# Properties predicted by machine learning for known or invented materials

ML-r2SCAN+rVV10 run on LaMg3(110) covered by WB2(0001), fit 4 finished: shortest interatomic distance across the interface = 2.7 Å
ML-r2SCAN+rVV10 run on Co2FeGa(110) covered by Ir(111) finished: shortest interatomic distance across the interface = 2.5 Å
ML-r2SCAN+rVV10 run on zinc-blende BN(110) covered by MnIr(112) finished: shortest interatomic distance across the interface = 2.0 Å
ML-r2SCAN+rVV10 run on R-3m RbTmS2(10-11) on Ia-3 Ho2O3(100) finished: shortest interatomic distance across the interface = 2.1 Å
ML-r2SCAN+rVV10 run on Mo2C(010) covered by TiAlN2(001) [rock salt (100)], fit 2 finished: shortest interatomic distance across the interface = 2.0 Å
ML-r2SCAN+rVV10 run on R-3c AlF3(01-12) on Pm-3m ZrIr3(111) finished: shortest interatomic distance across the interface = 2.2 Å
ML-r2SCAN+rVV10 run on Pnma Co2Si(001) on P312 SrGeTeO6(11-20) finished: shortest interatomic distance across the interface = 1.7 Å
ML-r2SCAN+rVV10 run on Ag2ZnSnS4(001) covered by PrScO3(101) finished: shortest interatomic distance across the interface = 2.2 Å
ML-r2SCAN+rVV10 run on BaMg2Sb2(0001) covered by Sb2Se3(100) finished: shortest interatomic distance across the interface = 2.7 Å
ML-r2SCAN+rVV10 run on CrN(100) covered by TiAl3(112) finished: shortest interatomic distance across the interface = 2.0 Å
ML-r2SCAN+rVV10 run on F-43m HoAuSn(110) on Pmc21 AlGaN2(010) [wurtzite (10-10)] finished: shortest interatomic distance across the interface = 2.2 Å
ML-r2SCAN+rVV10 run on CuInSe2(110) covered by LaOF(101) finished: shortest interatomic distance across the interface = 2.0 Å
ML-r2SCAN+rVV10 run on PbTe(110) covered by Ti3Se4(10-10) finished: shortest interatomic distance across the interface = 2.7 Å
ML-r2SCAN+rVV10 run on Si3Ge(110) [diamond structure (100)] covered by BiTaO4(110) finished: shortest interatomic distance across the interface = 1.7 Å
ML-r2SCAN+rVV10 run on Pm(0001) covered by Sn(100) finished: shortest interatomic distance across the interface = 3.2 Å
ML-r2SCAN+rVV10 run on orthorhombic perovskite BaTiO3(100) covered by Cu(110) finished: shortest interatomic distance across the interface = 2.0 Å
ML-r2SCAN+rVV10 run on HoMg(100) covered by NbGa3(112) finished: shortest interatomic distance across the interface = 2.8 Å
ML-r2SCAN+rVV10 run on InGaO3(0001) covered by CuAl(11-2) finished: shortest interatomic distance across the interface = 1.8 Å
ML-r2SCAN+rVV10 run on BaMoO4(101) covered by Mg2Sn(111) finished: shortest interatomic distance across the interface = 2.0 Å
ML-r2SCAN+rVV10 run on P-4m2 InGaAs2(100) [zincblende (110)] on I41/amd In2S3(001) finished: shortest interatomic distance across the interface = 2.5 Å
ML-r2SCAN+rVV10 run on Cu2CdSnS4(103) covered by TiAl(101) finished: shortest interatomic distance across the interface = 2.3 Å
ML-r2SCAN+rVV10 run on TiN(100) covered by LaVO4(010) finished: shortest interatomic distance across the interface = 2.0 Å
ML-r2SCAN+rVV10 run on AgInSe2(101) covered by YF3(010) finished: shortest interatomic distance across the interface = 2.3 Å
ML-r2SCAN+rVV10 run on cubic TiO2(111) covered by ScPt(111) finished: shortest interatomic distance across the interface = 2.0 Å